Surrogate-model predictions

With estimated HSE06, we obtain for a single W atom replacing Hf with one Cu atom in place of a host Hf atom as its nearest neighbour in m-HfO2 (remark: shallow levels aren't counted) a (+1/0) level measured from the valence band maximum of 1.45 eV.
With surrogate r2SCAN, we obtain for vacancy-mediated O diffusion in SiC (F-43m) (3C, on Si's site, paired with a vacancy of Si, charge 0) an activation energy for migration of 6.81 eV.